Estimates, from a fitted model

Columns: ML-estimated formation enthalpy [eV/atom]; ML-estimated average atomic volume [Å³ per atom]; ML-estimated Debye temperature [K]
Cl3Mg3P -1.7 21.2 412
Ag0.83Ge0.17 0.03 16.95 211
AlNa -0.06 22.8 331
OSr3 -1.4 42.0 158
YNi0.5Co0.5Al3 -0.59 17.34 444
Mg3Ru2S7 -1.0 18.41 342
Sr2La5HO10 -3.4 15.83 354
hexagonal Co2Rh5 (No. 194) 0.01 13.14 450
La2O4Sb2SiZn2 -2.2 18.23 287
Ag2Se2Tl -0.18 24.0 133
Sb0.1Ge0.9S -0.33 23.3 239
Fd-3m ZrRh2 -0.67 16.01 330
HHoO4ScY -3.4 12.35 481
P6/mmm Ni4.7LaAl0.3 -0.29 14.50 372
orthorhombic C4Ta13 (No. 55) -0.49 14.82 342
Li0.9Na0.1BeN -1.0 8.94 838
SbF5 -2.3 15.06 234
Al2Ge2O9Pb2 -2.2 13.42 362
YAl12Cd3Ag2 -0.13 18.45 339
Zr5Al3 -0.47 20.5 354
Pb2Te -0.21 33.2 134
Rb6Mo4O15 -2.2 19.35 216
CTe 0.67 22.6 205
Hf3O2 -2.3 13.92 371
F3Ga2O3Y -3.2 11.68 485
Cl6LuNaRb2 -2.4 29.1 197
PbV4 0.02 15.08 338
NdAg2Ir -0.28 19.54 190
BCl4Na -1.5 24.5 190
BiMn3 0.02 17.49 228
cubic Y0.9Sc0.1H1.88 (No. 225) -0.77 11.82 499
BiSe3 -0.22 27.1 155